Machine-learning estimates, not calculations

1. rutile germanium oxide (P4_2/mnm, no. 136), interstitial C diffusion, 2+ charge state: ML-predicted r2SCAN migration barrier 1.53 eV
2. 3C-carborundum (F-43m, no. 216), Hf–vacancy pair moving on the C sublattice, 4+ charge state: ML-estimated r2SCAN migration barrier 5.71 eV
3. Ga2O3 (C2/m), Mn migration by the interstitial mechanism, β-phase, charge 0: ML-predicted r2SCAN migration barrier 0.11 eV
4. θ-aluminium oxide (C2/m, no. 12), interstitial W diffusion, 1+ charge state: ML-r2SCAN migration barrier 0.88 eV
5. rutile titania (P4_2/mnm, no. 136), interstitial As diffusion, 1+ charge state: surrogate HSE06 migration barrier 0.85 eV
6. monoclinic zirconium oxide (P2_1/c, no. 14), interstitial Pt diffusion, 4+ charge state: ML-estimated r2SCAN migration barrier 3.05 eV